# Approximate values from a learned model for materials that may not exist (not simulated directly)

ML-r2SCAN+rVV10 run on Cd(0001)/FeB-structured TiSi(001) interface (remark: this method failed a lab check) finished: work of separation = 1.47 J/m²
ML-r2SCAN+rVV10 run on Cu(001) on YSi(111) (CrB structure) (remark: this method failed a lab check) finished: work of separation = 2.58 J/m²
ML-r2SCAN+rVV10 run on Al3Sc(111)/Ti-terminated Mn5Si3-structured Ti5Si3(10−11) interface (remark: this method failed a lab check) finished: work of separation = 2.82 J/m²
ML-r2SCAN+rVV10 run on Ni(111)/Zr-terminated 211 MAX-structured Zr2SnC(0001) interface (remark: this method failed a lab check) finished: work of separation = 4.78 J/m²
ML-r2SCAN+rVV10 run on CuPd(110) on HfN(110) (rock salt structure) (remark: this method failed a lab check) finished: work of separation = 3.60 J/m²
ML-r2SCAN+rVV10 run on Ta(110)/In2O3(01−12) (corundum type) interface (remark: this method failed a lab check) finished: work of separation = 3.61 J/m²
ML-r2SCAN+rVV10 run on Pt(111)/rock salt-structured TaC(110) interface (remark: this method failed a lab check) finished: work of separation = 4.87 J/m²
ML-r2SCAN+rVV10 run on Cr(110) on B-ended TaB2(0001) (aluminium diboride structure) (remark: this method failed a lab check) finished: work of separation = 4.60 J/m²
ML-r2SCAN+rVV10 run on Ir(001)/Si-terminated A15-structured Mo3Si(110) interface (remark: this method failed a lab check) finished: work of separation = 5.17 J/m²
ML-r2SCAN+rVV10 run on Y(0001)/rock salt-structured TiN(110) interface (remark: this method failed a lab check) finished: work of separation = 3.53 J/m²
ML-r2SCAN+rVV10 run on Rh(001) on HfC(001) (rock salt structure) (remark: this method failed a lab check) finished: work of separation = 3.80 J/m²
ML-r2SCAN+rVV10 run on Sn(100)/fluorite-structured ThO2(111) interface (remark: this method failed a lab check) finished: work of separation = 0.55 J/m²
ML-r2SCAN+rVV10 run on Re(0001)/anti-CdI2-structured Ta2C(01−12) interface (remark: this method failed a lab check) finished: work of separation = 4.31 J/m²
ML-r2SCAN+rVV10 run on Bi(0001)/anti-anatase-structured Mo2N(101) interface (remark: this method failed a lab check) finished: work of separation = 1.36 J/m²
ML-r2SCAN+rVV10 run on CuZn(110)/wurtzite-structured GaN(11−20) interface (remark: this method failed a lab check) finished: work of separation = 1.62 J/m²
ML-r2SCAN+rVV10 run on Mo(110)/orthorhombic perovskite-structured LaInO3(001) interface (remark: this method failed a lab check) finished: work of separation = 2.78 J/m²
ML-r2SCAN+rVV10 run on Fe(110)/rock salt-structured BaO(110) interface (remark: this method failed a lab check) finished: work of separation = 1.53 J/m²
ML-r2SCAN+rVV10 run on Cr(110)/GeO2(0001) (quartz type) interface (remark: this method failed a lab check) finished: work of separation = 1.75 J/m²
ML-r2SCAN+rVV10 run on Fe(110)/rock salt-structured LiF(001) interface (remark: this method failed a lab check) finished: work of separation = 0.40 J/m²
ML-r2SCAN+rVV10 run on AgMg(110)/anti-anatase-structured Mo2N(001) interface (remark: this method failed a lab check) finished: work of separation = 2.27 J/m²
ML-r2SCAN+rVV10 run on In(101) on PdCoO2(01−11) (delafossite structure) (remark: this method failed a lab check) finished: work of separation = 1.95 J/m²
ML-r2SCAN+rVV10 run on Pt3Sn(111)/ZrO2(−111) (baddeleyite type) interface (remark: this method failed a lab check) finished: work of separation = 1.04 J/m²
ML-r2SCAN+rVV10 run on Fe(110)/rutile-structured IrO2(101) interface (remark: this method failed a lab check) finished: work of separation = 3.90 J/m²
ML-r2SCAN+rVV10 run on Re(0001) on IrSi(011) (MnP structure) (remark: this method failed a lab check) finished: work of separation = 4.16 J/m²